Machine-learning estimates for real and hypothetical materials (not simulated directly).

With ML-r2SCAN+rVV10, we obtain for K₃YLa₂Se₆ (C2/m) an energy separation to the next conduction band of 0.22 eV.

Calculations on K₈LaSi₄As₇S₃O₂₁ (C2/c) with ML-DFT (r2SCAN) yield a specific heat cv at 298 K of 0.563 kJ/(kg K).